Values estimated by a neural network.

When a LaGa₂(0001) contact to Mg₃P₂O₈(011) is calculated with ML-r2SCAN+rVV10 with HSE06 band edges (remark: this method failed a lab check), the n-type barrier height is 1.70 eV.
When a Ti self-interstitial (Tiᵢ) in TiBa₆O₈ [Fm3̄m] (in the growth that favours it most) is calculated with ML-r2SCAN with HSE06 band edges (remark: further charges may be stable), the E_form (E_F at midgap) is -2.40 eV.
We ran ML-HSE on ZnMnSc₂Cl₆F₅(011̄2) [R3̄] (from the bulk band edges) and found that its ionisation energy is 8.47 eV.
We ran ML-r²SCAN on the VPd₂/ZnS(001) interface and found that its areal energy density of the interface is 0.92 J/m^2.